ML-r2SCAN gives Zn3MnVN4 (space group C2) a G-modulus of 55 GPa. ML-r²SCAN+rVV10 gives Zn4B6O13 (space group R-3) a G-modulus of 74 GPa. ML-r2SCAN predicts that Mg2MnRuO6 (space group P2_1/c) has a G-modulus of 95 GPa. ML-r²SCAN+rVV10 gives Al33P28Se7 (space group R3) a G-modulus of 38.6 GPa.